Task: estimate the ML-DFT-r2SCAN result for a neutral Cu vacancy (Vac_Cu) in Cu3V (Pmmn) (Cu-rich).
Answer: energy of formation 1.22 eV

Q: What does ML-r2SCAN+rVV10 give for a neutral Nd vacancy (VNd) in La2Nd2H (P4/mmm) (Nd-rich)?
A: The energy of formation is 1.71 eV.

Q: What does ML-DFT-r2SCAN give for a neutral Zr vacancy (VZr) in Zr4GaC2N (P-6m2) (Zr-rich)?
A: The energy of formation is 5.03 eV.

Task: estimate the ML-DFT-r2SCAN result for a neutral Ba vacancy (VBa) in Ba2GeO4 (I4/mmm) (Ba-rich).
Answer: energy of formation 8.72 eV

Q: What does ML-DFT-r2SCAN give for a neutral Ga vacancy (VGa) in Nb5Ga3 (P3m1) (Ga-rich)?
A: The energy of formation is 3.28 eV.

Q: What does ML-r2SCAN+U give for a neutral O vacancy (VO) in NiAl2GeO6 (Pna21) (O-rich)?
A: The energy of formation is 5.00 eV.

Task: estimate the ML-DFT-r2SCAN result for a neutral O vacancy (VO) in CaAl2H4Rh2O4 (R-3m) (O-rich).
Answer: energy of formation 5.36 eV

Task: estimate the ML-DFT-r2SCAN result for a neutral N vacancy (VN) in Zr5NiN3 (P63/mcm) (N-rich).
Answer: energy of formation 3.90 eV

Q: What does ML-DFT-r2SCAN give for a neutral N vacancy in VNGeGa (F-43m) (N-rich)?
A: The energy of formation is 1.29 eV.

Q: What does ML-DFT-r2SCAN give for a neutral Pt vacancy (VPt) in PtAuZn (Amm2) (Pt-rich)?
A: The energy of formation is 0.93 eV.

Task: estimate the ML-DFT-r2SCAN result for a neutral Ga vacancy in CaGaC3 (Pmmm) (Ga-rich).
Answer: energy of formation 0.81 eV

Task: estimate the ML-DFT-r2SCAN result for a neutral N vacancy (VN) in Ni2AlZr2N5 (Amm2) (N-rich).
Answer: energy of formation 0.82 eV

Task: estimate the ML-r2SCAN+rVV10 result for a neutral Sb vacancy (VSb) in RhSbSe (Pna21) (Sb-rich).
Answer: energy of formation 3.69 eV

Task: estimate the ML-DFT-r2SCAN result for a neutral Au vacancy (VAu) in AuIrIn2 (Fm-3m) (Au-rich).
Answer: energy of formation -0.32 eV

Task: estimate the ML-DFT-r2SCAN result for a neutral In vacancy (VIn) in In3SrI2O9 (C2/c) (In-rich).
Answer: energy of formation 1.72 eV

Task: estimate the ML-r2SCAN+rVV10 result for a neutral Mg vacancy (VMg) in MgSb2S4 (C2/m) (Mg-rich).
Answer: energy of formation 5.28 eV

Task: estimate the ML-DFT-r2SCAN result for a neutral Ni vacancy (VNi) in LiTb2Ni2 (P4/mbm) (Ni-rich).
Answer: energy of formation 0.61 eV

Q: What does ML-DFT-r2SCAN give for a neutral Se vacancy (VSe) in BaAl2GaSe3 (P-3m1) (Se-rich)?
A: The energy of formation is 3.67 eV.

Q: What does ML-DFT-r2SCAN give for a neutral O vacancy (VO) in SrMn2Fe2Se4O4 (I-4) (O-rich)?
A: The energy of formation is 3.50 eV.

Q: What does ML-DFT-r2SCAN give for a neutral Mg vacancy (VMg) in Mg3Ni2Ga9 (Immm) (Mg-rich)?
A: The energy of formation is 0.79 eV.

Task: estimate the ML-r2SCAN+rVV10 result for a neutral Cu vacancy (VCu) in TiGa3CuTeP (I-43d) (Cu-rich).
Answer: energy of formation 0.28 eV

Task: estimate the ML-DFT-r2SCAN result for a neutral Rh vacancy (VRh) in ZrRhP (P-62m) (Rh-rich).
Answer: energy of formation 1.55 eV

Q: What does ML-DFT-r2SCAN give for a neutral N vacancy (VN) in Ac2CoN2 (I4/mmm) (N-rich)?
A: The energy of formation is 2.69 eV.

Q: What does ML-DFT-r2SCAN give for a neutral C vacancy in Y4CAs (C2/c) (C-rich)?
A: The energy of formation is 1.55 eV.

Task: estimate the ML-DFT-r2SCAN result for a neutral Pa vacancy (VPa) in Na2Cr2PaS6 (Cmmm) (Pa-rich).
Answer: energy of formation 5.16 eV

Task: estimate the ML-DFT-r2SCAN result for a neutral H vacancy (VH) in C19H18O3 (P-1) (H-rich).
Answer: energy of formation 1.81 eV

Task: estimate the ML-DFT-r2SCAN result for a neutral Se vacancy (VSe) in SmAsSe (P4/nmm) (Se-rich).
Answer: energy of formation 2.94 eV

Task: estimate the ML-DFT-r2SCAN result for a neutral As vacancy (VAs) in Cs8As2Te (Immm) (As-rich).
Answer: energy of formation 2.29 eV

Q: What does ML-r2SCAN+rVV10 give for a neutral Se vacancy (VSe) in InSe (P63/mmc) (Se-rich)?
A: The energy of formation is 2.58 eV.

Q: What does ML-DFT-r2SCAN give for a neutral Dy vacancy in DyMn3SiB6 (Pnma) (Dy-rich)?
A: The energy of formation is 4.55 eV.

Q: What does ML-DFT-r2SCAN give for a neutral Li vacancy (VLi) in KLiMgTe2 (I-4m2) (Li-rich)?
A: The energy of formation is 2.71 eV.

Q: What does ML-r2SCAN+rVV10 give for a neutral S vacancy (VS) in Ba4AcAsS4 (I4/m) (S-rich)?
A: The energy of formation is 5.05 eV.